Formula, Symmetry, System, Theory, Remark, (+/0) charge transition level above the VBM [eV]
Fr2PS5, P-1, sulfur-on-phosphorus antisite defect (SP), ML-r²SCAN with HSE06 band edges, further charges may be stable, 1.18
calcium zirconium sulfide, Pnma, niobium dopant on a zirconium site (NbZr), ML-HSE, further charges may be stable, 1.33
BiSb2, Pna21, antimony vacancy (VSb), ML-r²SCAN with HSE06 band edges, further charges may be stable, 0.18
TbO(NO3), P-421m, tellurium dopant on a nitrogen site (TeN), ML-r²SCAN with HSE06 band edges, further charges may be stable; 4f levels left out, 2.97
ordered Mg0.8Zn0.2O, C2/m, oxygen vacancy (VO), ML-r²SCAN with HSE06 band edges, further charges may be stable, 3.12
Cu2MgGeTe4, I-42m, lanthanum dopant on a magnesium site (LaMg), ML-DD-RSH-CAM, further charges may be stable, 1.03
AlInP3N7, Fdd2, aluminum vacancy (VAl), ML-HSE, further charges may be stable, 0.78
MgBeSe2, I-42d, selenium-on-magnesium antisite defect (SeMg), ML-HSE, further charges may be stable, 0.81
tungsten trioxide, P-1, beryllium in an interstitial position (Be_{i}), ML-HSE, further charges may be stable, 3.03
BAs, F-43m, interstitial H, ML-HSE, further charges may be stable, 0.73
Y3O4Br, Cmcm, iodine dopant on an oxygen site (IO), ML-r²SCAN with HSE06 band edges, further charges may be stable, 4.80
ScVZnTe4O, I41/amd, F on Te's site, ML-HSE, further charges may be stable, 0.37
Sc2GaN3, Imm2, antimony dopant on a gallium site (SbGa), ML-r²SCAN with HSE06 band edges, further charges may be stable, 1.81
vanadium pentoxide, C2/m, hydrogen in an interstitial position (H_{i}), ML-HSE, further charges may be stable, 2.44
CaAgSb, Pnma, La on Ca's site, ML-HSE, further charges may be stable, 0.34
TiO2, Pnma, O vacancy, ML-r²SCAN with HSE06 band edges, further charges may be stable, 3.82
CsZnNpTe3, Cmcm, Pb on Te's site, ML-DD-RSH-CAM, further charges may be stable, 0.72
BeSiAsP, Cc, Ni on Be's site, ML-r²SCAN with HSE06 band edges, further charges may be stable, 0.28
zinc sulfide, F-43m, bromine dopant on a sulfur site (BrS), ML-HSE, further charges may be stable, 3.41
Bi2(SeO3)2(SeO4), C2/c, nitrogen dopant on an oxygen site (NO), ML-HSE, further charges may be stable, 1.38
AgMg2InSe4, I-42m, Al on Mg's site, ML-HSE, further charges may be stable, 2.18
copper zinc germanium sulfide, I-42m, ruthenium dopant on a germanium site (RuGe), ML-HSE, further charges may be stable, 0.24
LiYMgWN4, Pc, nitrogen interstitial (N_{i}), ML-r²SCAN with HSE06 band edges, further charges may be stable, 1.34
ordered Ga0.5Al0.5As, R3m, aluminum interstitial (Al_{i}), ML-r²SCAN+rVV10 with HSE06 band edges, further charges may be stable, 1.73
calcium arsenate, R-3m, calcium vacancy (VCa), ML-HSE, further charges may be stable, 0.75
thoreaulite (SnTa2O6), -, fluorine dopant on an oxygen site (FO), ML-r²SCAN with HSE06 band edges, further charges may be stable, 2.60
AlICl6, P21, oxygen dopant on a chlorine site (OCl), ML-HSE, further charges may be stable, 0.74
Ca6Bi2AsP, P21/c, rhodium dopant on a calcium site (RhCa), ML-HSE, further charges may be stable, 0.37
Mg2Ge2AsP3, C2, phosphorus vacancy (VP), ML-DD-RSH-CAM, further charges may be stable, 0.79
barium trisulfide, P-421m, phosphorus dopant on a sulfur site (PS), ML-DD-RSH-CAM, further charges may be stable, 0.70
monocalcium aluminate, P21/m, nitrogen dopant on an oxygen site (NO), ML-r²SCAN with HSE06 band edges, further charges may be stable, 0.96